Estimates for ideal, clean interfaces

| formula | theory | remark | work of separation [J m-2] |
|---|---|---|---|
| LaLuO₃(100) (Pnma) covered by Pd(110) (Fm3̄m) | surrogate r2SCAN+rVV10 | this method failed a lab check: work of separation | 1.6 |